crystal; symmetry; method; remark; result
Bi3BSe6; Cmc21; ML-DFT-HSE06; -; estimated band gap 1.34 eV
Na2NiO2(100) slab; Cmc21; ML-r2SCAN+U; -; surface energy σ 0.75 J/m^2
a-Sb46Se30S24; -; ML-DFT-r2SCAN; a learned potential made the glass; static relative permittivity 26.7
La0.5Bi0.5Al0.75Sc0.25O3/BiAlO3 heterojunction on SrZrO3(001); -; an ML model of a dielectric-dependent hybrid + spin-orbit coupling; this method failed a lab check; valence band offset Ev(first layer) − Ev(second layer) -0.34 eV